ML-r²SCAN+rVV10 gives cubic strontium selenide (space group Pm$\bar{3}$m) a bulk modulus of 50.4 GPa.
ML-r²SCAN predicts that MgCdS2 (space group P3m1) has an electronic permittivity by r2SCAN of 4.55.
ML-r²SCAN+rVV10 gives a (001)-oriented surface of orthorhombic Cs$_{2}$Tl$_{2}$PtSn$_{2}$Te$_{9}$ (space group Fmmm) an ionization potential of 4.34 eV.
ML-r²SCAN+rVV10 with HSE06 band edges predicts that monolayer BiOI on VN(100) (remark: this method failed a lab check) has an electron barrier of -0.51 eV.
ML-r²SCAN with HSE06 band edges predicts that a vanadium-on-Zn substitution in orthorhombic ZnSnAsP (space group I2$_{1}$2$_{1}$2$_{1}$) (remark: further charges may be stable) has a transition level above valence band (+1/0) of 0.76 eV.
ML-r²SCAN gives cubic Ho$_{3}$TlO (space group Pm$\bar{3}$m) a bulk modulus of 92 GPa.
ML-r²SCAN predicts that cubic Li$_{3}$La$_{3}$W$_{2}$O$_{12}$ (space group Ia$\bar{3}$d) (remark: without LO-TO splitting) has a highest zone-center phonon of 820 cm-1.
ML-HSE06+SOC predicts that the In$_{0.6875}$Al$_{0.1875}$Ga$_{0.125}$As/Zn$_{0.5}$Mg$_{0.5}$Se$_{0.5}$Te$_{0.5}$ interface, strained to InP (001) (remark: this method failed a lab check) has a hole barrier from the first layer into the second of 0.60 eV.